{"compound": "Hf₄Zr₆Bi₅", "space_group": "R3m, #160", "method": "ML-DFT (r2SCAN)", "formation energy from the elements [eV per atom]": -0.30}
{"compound": "CrMnGa", "space_group": "I4mm, #107", "method": "ML-DFT (r2SCAN)", "formation energy from the elements [eV per atom]": -0.11}
{"compound": "MnCu₆Al", "space_group": "P-6m2, #187", "method": "ML-DFT (r2SCAN)", "formation energy from the elements [eV per atom]": -0.09}
{"compound": "HfNiTiIn", "space_group": "Fmm2, #42", "method": "ML-DFT (r2SCAN)", "formation energy from the elements [eV per atom]": -0.31}